Surrogate-model predictions

Crystal	Space group	Case	Method	Remark	Result
beta-Si3N4	-	complex formed by P on the N site and Te on the N site	surrogate HSE	-	binding energy of the complex (P(N)^•• + Te(N)^• -> (P(N)–Te(N))^•••, isolated defects minus complex) -0.1 eV
CaF2	Fm-3m	P on Ca's site next to interstitial vanadium (V, which isn't a vacancy)	estimated HSE	-	binding energy of the complex (P(Ca)′ + vanadium(i)^• -> (P(Ca)–vanadium(i))^×, isolated defects minus complex) 2.9 eV
sphalerite ZnTe	-	complex formed by Al on the Zn site and Al on the Zn site	surrogate HSE	-	binding energy of the complex (neutral defects, isolated defects minus complex) -0.25 eV
zircon (ZrSiO4)	-	complex formed by Cl on the O site and W on the Si site	ML-predicted HSE	-	binding energy of the complex (Cl(O)^• + W(Si)^•• -> (Cl(O)–W(Si))^•••, isolated defects minus complex) -0.54 eV
monoclinic ZrO2	No. 14	interstitial Ta diffusion, 3+ charge state	surrogate r²SCAN	-	migration barrier 2.38 eV
wurtzite AlN	-	complex formed by S on the N site and Y on the Al site	ML-estimated HSE	shallow levels aren't counted	trap level E_t − E_v (+1/0) 5.04 eV
diamond-cubic Ge	-	complex formed by a substitutional Al dopant and a substitutional In dopant	ML-HSE	shallow levels aren't counted	trap level E_t − E_v (-1/-2) 0.37 eV
zinc-blende InP	No. 216	interstitial Re diffusion, 2+ charge state	ML-predicted HSE	-	migration barrier 1.25 eV
BN	F-43m	Li on B's site next to Zn on B's site	ML-predicted HSE	-	binding energy of the complex (Li(B)^× + Zn(B)′ -> (Li(B)–Zn(B))′, isolated defects minus complex) 0.78 eV
rhombohedral LaAlO3	No. 167	interstitial Mn diffusion, 3+ charge state	ML-r²SCAN	-	migration barrier 1.56 eV
θ-Al2O3	No. 12	interstitial Pd diffusion, 1+ charge state	ML-r²SCAN	-	migration barrier 0.39 eV
wurtzite BeO	No. 186	complex formed by W on the Be site and Zn on the Be site	ML-estimated HSE	-	binding energy of the complex (W(Be)^× + Zn(Be)^× -> (W(Be)–Zn(Be))^×, isolated defects minus complex) 0.4 eV
3C-SiC	F-43m	S on C's site next to interstitial Cr	surrogate HSE	shallow levels aren't counted	trap level E_t − E_v (+4/+3) 0.21 eV
rock-salt MgO	No. 225	diffusion of O-site Se via O vacancies, 2+ charge state	ML-estimated HSE	-	migration barrier 2.79 eV
cubic BAs	-	complex formed by W on the B site and F in an interstitial position	ML-HSE	-	binding energy of the complex (W(B)^× + F(i)′ -> (W(B)–F(i))′, isolated defects minus complex) 0.67 eV
zinc-blende GaAs	No. 216	complex formed by an As antisite on the Ga site and the Ga vacancy	ML-predicted HSE	-	binding energy of the complex (As(Ga)^• + V(Ga)′′′ -> (As(Ga)–V(Ga))′′, isolated defects minus complex) 0.97 eV
orthorhombic Si2N2O	No. 36	interstitial F diffusion, 1+ charge state	ML-estimated HSE	-	migration barrier 1.73 eV
c-Si	-	complex formed by Mn in an interstitial position and vanadium in an interstitial position	estimated HSE	-	binding energy of the complex (Mn(i)^• + vanadium(i)^• -> (Mn(i)–vanadium(i))^••, isolated defects minus complex) 0.64 eV
bcc W	No. 229	diffusion of W-site Cl via W vacancies	ML-estimated r²SCAN	-	migration barrier 1.8 eV
bixbyite In2O3	Ia-3	N on O's site next to Y on In's site	surrogate HSE	-	binding energy of the complex (N(O)^••• + Y(In)^× -> (N(O)–Y(In))^•••, isolated defects minus complex) 0.01 eV
α-quartz SiO2	P3221	B on Si's site next to a vacancy of Si	surrogate HSE	shallow levels aren't counted	trap level E_t − E_v (-2/-3) 5.16 eV
monoclinic HfO2	-	complex formed by Ta on the Hf site and Cu in an interstitial position	ML-predicted HSE	-	binding energy of the complex (Ta(Hf)^× + Cu(i)′ -> (Ta(Hf)–Cu(i))′, isolated defects minus complex) 0.52 eV
rutile (TiO2)	-	complex formed by Mo on the Ti site and the Ti vacancy	ML-predicted HSE	-	binding energy of the complex (neutral defects, isolated defects minus complex) 3.03 eV
tetragonal HfSiO4	No. 141	complex formed by Mg on the Si site and the Hf vacancy	ML-predicted HSE	-	binding energy of the complex (Mg(Si)′′ + V(Hf)′′ -> (Mg(Si)–V(Hf))′′′′, isolated defects minus complex) -0.01 eV
rock-salt ZrN	No. 225	diffusion of N-site Bi via N vacancies	ML-r²SCAN	-	migration barrier 4.42 eV
β-Ga2O3	C2/m	Sb on Ga's site next to Si on Ga's site	surrogate HSE	-	binding energy of the complex (neutral defects, isolated defects minus complex) 0.13 eV
cubic CeO2	-	complex formed by Nb on the Ce site and Ti on the Ce site	surrogate HSE	shallow levels aren't counted	trap level E_t − E_v (+2/+1) 0.65 eV
zinc-blende ZnS	No. 216	diffusion of Zn-site La via Zn vacancies, 1- charge state	ML-r²SCAN	-	migration barrier 1.8 eV
2H-WS2	-	complex formed by Cl on the S site and Zn on the W site	estimated HSE	shallow levels aren't counted	trap depth E_c − E_t (-1/-2) 0.84 eV
zinc-blende AlAs	No. 216	complex formed by an As antisite on the Al site and Ba on the Al site	ML-predicted HSE	-	binding energy of the complex (As(Al)^• + Ba(Al)^× -> (As(Al)–Ba(Al))^•, isolated defects minus complex) 0.99 eV
α-quartz GeO2	-	complex formed by I on the O site and Be in an interstitial position	ML-HSE	shallow levels aren't counted	trap level E_t − E_v (+2/+1) 3.58 eV
zincite (ZnO)	-	complex formed by Ag on the Zn site and La on the Zn site	ML-predicted HSE	shallow levels aren't counted	trap level E_t − E_v (+1/0) 0.76 eV